Ag2GdAlO4 [P-3m1], gadolinium antisite on the silver site (Gd_{Ag})
functional: ML-DFT-HSE06
remark: further charges may be stable
donor level (+/0) above E_v: 2.5 eV